# Learned estimates of DFT results for known or invented materials

ML-r2SCAN run on NbPdS3 in C2/c, neutral S vacancy, S-rich finished: formation energy = 1.65 eV
ML-r²SCAN+rVV10 run on Mg2Ge2TeS3 in P-1, triclinic, neutral vacancy on the Mg sublattice (V_Mg), Mg-rich finished: formation energy = 3.70 eV